compound, symmetry, system, theory, remark, result
Tc(0001) on Ag₂SO₄(001), -, -, ML-r2SCAN+rVV10, this method failed a lab check, work of separation 1.8 J/m²
amorphous La49Lu43Hf8 oxynitride with 20% N, -, -, ML-r2SCAN+rVV10, a learned potential made the glass, density 7.7 g/cm³
monoclinic Cs₄Hg₃ZnGa₄Te₁₂, C2/c, temperature: 300, ML-r²SCAN, -, mean lattice thermal conductivity with one isotope of each element at 300 K by the Boltzmann equation in r2SCAN 0.25 W/(m K)
tetragonal Ti₂Mn₃Co₄O₁₂, P4̄, -, ML-r²SCAN, -, shear modulus 50 GPa
monoclinic SrSn₄O₉, C2/m, at 300 K, ML-r²SCAN, -, isotopically pure lattice thermal conductivity 4 W/(m K)
LaGa2 on diamond(001), -, -, ML-r²SCAN, -, interface energy 4.1 J/m²
orthorhombic Ca₂ZnAsP, Cmc2₁, -, ML-r²SCAN, -, electronic permittivity 9
hexagonal lutetium, P6/mmm, isolated Rh solute atom, ML-r²SCAN, -, heat of solution from its element -1.1 eV
monolayer h-BN on NiSi2(110), -, -, ML-r2SCAN+rVV10 with HSE06 band edges, this method failed a lab check, electron barrier 3.4 eV
NdNbSi, I4/mmm, "neutral Nd vacancy, Nd-rich", ML-r²SCAN, -, formation energy 3.7 eV
tetragonal Ba₅Gd₈Co₄O₂₁, I4/m, -, ML-HSE06, -, electronic permittivity 4.3
"β-(Al₀.₃₇₅Ga₀.₆₂₅)₂O₃/β-Al₁.₂₅In₀.₂₅Ga₀.₅O₃, coherently strained to (001)-oriented β-AlIn₀.₅Ga₀.₅O₃", -, -, an ML model of a dielectric-dependent hybrid with spin–orbit coupling, this method failed a lab check, hole barrier from the first layer into the second 0.2 eV